Neither calculated nor measured, every value below is a machine-learned model's estimate of what the named method would find. Some random noise has been added.

If you need the binding energy (positive if they attract) (between neutral defects) for Na on Cu's site next to interstitial B in Cu2O (Pn-3m), ML-predicted HSE06 hybrid DFT gives about 1.0 eV.
Within ML-predicted r2SCAN+rVV10, the relaxed work of separation for TiSi2(111) (C54 type) covered first with Mg impurities at 3.7e14 cm⁻² and then with Ce(111) (remark: this method has passed no lab check, and failed one on pairs that react) comes to 2.6 J/m^2.
The predicted binding energy (neutral defects, positive if bound) for the Mnᵢ-Se_O associate in theta-Al₂O₃, using ML-predicted HSE06 hybrid DFT, is -0.13 eV.
We consider the Mo_i defect where Ni3Si (Cu3Au type) meets SiGe(100) (remark: an idealized interface), for which the ML-predicted r2SCAN meta-GGA interfacial dopant segregation energy is about -1.9 eV.
For the binding energy for neutral defects (> 0 is attractive) for Sb on In's site next to interstitial Ti in zinc-blende InP (F-43m), the ML-predicted HSE06 hybrid DFT value is 1.0 eV.
The ML-predicted HSE06 hybrid DFT prediction for the association energy for neutral pair from neutral constituents (isolated defects minus complex) of a Nb–N defect pair (Nb$_{La}$–N$_{i}$) in hexagonal La$_{2}$O$_{3}$ is 4.9 eV.
